ML-r2SCAN with HSE06 band edges gives a film of gadolinium on diamond(001) (remark: this method failed a lab check; 4f levels left out) an n-type Schottky barrier height of 4.28 eV.
ML-r2SCAN+rVV10 gives MgZn₂As₂(100) surface (space group I4₁/acd) an ionization potential (IP) of 4.60 eV.
ML-r2SCAN+rVV10 with HSE06 band edges gives I substituting for Te (I_Te) in antimony(III) telluride (Sb₂Te₃) (space group C2/m) (remark: further charges may be stable) a (1+/0) donor level above the valence band of 0.50 eV.
ML-r2SCAN gives K₂AgAlI₆ (space group P3̄m1) a r2SCAN-calculated ε_inf of 3.79.
ML-r2SCAN+rVV10 gives In3P2O4 (space group Cmcm) an estimated band gap Eg of 0.00 eV.
ML-r2SCAN gives Cu-doped Rh at 850 K a ΔG_seg at grain boundaries of -0.24 eV.
ML-r2SCAN gives YMgPd₄ (space group F4̄3m) (remark: without LO-TO splitting) an ω_max(Γ) of 258 cm-1.
ML-HSE06+SOC predicts that AlₓGa₁₋ₓAs (x = 0.6875)/MgS₁₋ₓSeₓ (x = 0.5), strained to In₀.₅₆₂₅Ga₀.₄₃₇₅As (001) (remark: this method failed a lab check) has a conduction band offset ΔEc (positive if lower in Al₀.₆₈₇₅Ga₀.₃₁₂₅As) of 0.18 eV.
ML-DD-RSH-CAM gives a vanadium-on-Ca antisite defect in calcium metavanadate (CaV₂O₆) (space group C2/m) (remark: further charges may be stable) a (1+/0) donor level above the valence band of 3.60 eV.
ML-r2SCAN gives ZnGeF6 (space group R-3) a shear modulus G of 35.0 GPa.
ML-r2SCAN gives a film of niobium nitride on 4H-SiC(0001̄) a specific interfacial energy of -0.07 J m-2.
ML-r2SCAN gives Li3TaO4 (space group C2/c) an optical dielectric constant of 3.54.
ML-r2SCAN predicts that Au4Ga2Sn5 (space group C2/m) has an estimated band gap Eg of 0.00 eV.
ML-r2SCAN gives Ti₂Zr₂V (space group C2/m) an unscreened plasma frequency of 2.28 eV.
ML-r2SCAN predicts that Sc₅SnTe₄ (space group I4/m) has an unscreened plasma frequency of 3.86 eV.
ML-r2SCAN predicts that the (0001) surface of MgBe4Ga2Si2N8 (space group P-3) (from the bulk band edges) has an ionization potential (IP) of 5.26 eV.
ML-r2SCAN gives YNb₇Mo₄C₈ (space group Pnma) a shear modulus G of 144 GPa.
ML-r2SCAN+rVV10 predicts that amorphous Ge61Sr39 oxide (remark: a learned potential made the glass) has an elastic modulus (E) of 59 GPa.
ML-r2SCAN+rVV10 gives the zircon-type yttrium phosphate (100)–nickel monoaluminide (110) interface (remark: this method failed a lab check) a W_sep of 0.72 J m-2.
ML-r2SCAN gives ZrAlCu₃Pd (space group Immm) a ρ(300 K) of 25.9 uOhm cm.
ML-HSE06 predicts that LaMg₃P₃ (space group Pbam) has an estimated band gap Eg of 1.27 eV.
ML-r2SCAN+rVV10 predicts that the (10-11) surface of Ca4Ag2As2SeS (space group P-3m1) has an ionization potential (IP) of 3.62 eV.
ML-HSE06 gives ordered AgIn₀.₇₅Al₀.₂₅Se₂O₈ (space group C2/m) a ΔHf of -0.85 eV per atom.
ML-r2SCAN+rVV10 gives In₂RuTe₄ (space group R3̄m) a shear modulus G of 16.0 GPa.